Surrogate-model predictions

Compound	Symmetry	System	Method	Migration barrier [eV]
rock salt titanium(III) nitride	-	N-vacancy-assisted migration of N-site Al	ML-predicted DFT-r2SCAN	3.92
anatase titanium(IV) oxide	-	interstitial Hf diffusion, charge state +2	ML-estimated DFT-r2SCAN	1.52
fluorite-type calcium difluoride	-	interstitial Ge diffusion, charge state 0	estimated DFT-r2SCAN	0.73
3C-carborundum	-	interstitial Ti diffusion, charge state 0	ML-DFT-r2SCAN	2.27
zinc blende aluminium arsenide	-	Al-vacancy-assisted migration of Al-site Ca, charge state -4	ML-predicted DFT-HSE06	2.14
diamond-cubic carbon	-	C-vacancy-assisted migration of C-site Fe, charge state 0	ML-predicted DFT-r2SCAN	7.75
α-quartz germanium(IV) oxide	-	interstitial C diffusion, charge state +4	ML-predicted DFT-HSE06	1.35
wurtzite zinc monoxide	-	interstitial Ni diffusion, charge state +3	ML-predicted DFT-HSE06	0.96
monoclinic hafnium(IV) oxide	-	interstitial Sc diffusion, charge state +3	surrogate DFT-HSE06	2.33
orthorhombic yttrium(III) fluoride	-	interstitial W diffusion, charge state +1	surrogate DFT-HSE06	1.59
hexagonal boron nitride	-	interstitial I diffusion, charge state -1	surrogate DFT-HSE06	0.34
TiSi2	Fddd	Sn migration by the vacancy mechanism, C54, on Si's site, paired with a vacancy of Si	ML-estimated DFT-r2SCAN	1.06